Estimated by a model fitted to DFT

formula	space group	system	method	remark	result
β-Si$_3$N$_4$	P6$_3$/m, no. 176	Ca at the Si position adjacent to a vacancy on the N sublattice	ML-estimated HSE06	-	binding energy (energy cost of separating the pair) for neutral defects 4.94 eV
3C-SiC	F-43m	Pt on Si's site next to Sc on C's site	surrogate HSE06	-	binding energy (energy cost of separating the pair) for neutral defects 2.13 eV
diamond cubic Si	Fd-3m	interstitial Cu next to interstitial Na	estimated HSE06	-	binding energy (energy cost of separating the pair) for (Cu$_{i}$–Na$_{i}$)[0] formed from Cu$_{i}$[0] + Na$_{i}$[+1] + e⁻ 0.37 eV
zinc-blende Si$_{0.5}$Ge$_{0.5}$	F-43m, no. 216	B at the Si position adjacent to a K interstitial defect, compositionally ordered alloy	ML-estimated HSE06	-	binding energy (energy cost of separating the pair) for (B$_{Si}$–K$_{i}$)[0] formed from B$_{Si}$[-1] + K$_{i}$[+1] 0.36 eV
Si2N2O	Cmc21	Ga on Si's site next to interstitial Mn	ML-HSE06	-	binding energy (energy cost of separating the pair) for neutral defects 4.22 eV
MgO	Fm-3m	Hf on Mg's site next to interstitial H	ML-predicted HSE06	-	binding energy (energy cost of separating the pair) for (Hf$_{Mg}$–H$_{i}$)[+1] formed from Hf$_{Mg}$[+2] + H$_{i}$[-1] 1.98 eV
ZnTe	F-43m, no. 216	Cl at the Te position adjacent to Ti at the Zn position	surrogate HSE06	-	binding energy (energy cost of separating the pair) for (Cl$_{Te}$–Ti$_{Zn}$)[+2] formed from Cl$_{Te}$[+1] + Ti$_{Zn}$[+1] -0.01 eV
tetragonal TiSrO$_3$	-	Fe at the Ti position adjacent to Te at the O position	estimated HSE06	-	binding energy (energy cost of separating the pair) for (Fe$_{Ti}$–Te$_{O}$)[+6] formed from Fe$_{Ti}$[0] + Te$_{O}$[+6] 0.78 eV
cubic diamond (C)	-	B substitutional adjacent to a Bi substitutional	estimated HSE06	-	binding energy (energy cost of separating the pair) for (B$_{C}$–Bi$_{C}$)[-1] formed from B$_{C}$[-1] + Bi$_{C}$[0] 0.24 eV
ZnO	P63mc	Ar migration by the interstitial mechanism, wurtzite, charge 0	ML-predicted r2SCAN	-	migration barrier 0.72 eV
A-La$_2$O$_3$	-	Nb at the La position adjacent to Ti at the La position	ML-predicted HSE06	-	binding energy (energy cost of separating the pair) for Fermi energy at mid-gap 0.3 eV
w-AlN	-	Hf at the Al position adjacent to La at the Al position	estimated HSE06	shallow levels aren't counted	(0/-1) level relative to the valence band maximum 5.22 eV